Within ML-r²SCAN+rVV10, glassy Sc$_2$O$_3$–ZrO$_2$–Y$_2$O$_3$ (42.6 mol% Sc$_2$O$_3$, 52.9 mol% ZrO$_2$, 4.4 mol% Y$_2$O$_3$) (remark: a learned potential made the glass) is found to have an elastic modulus of 139 GPa.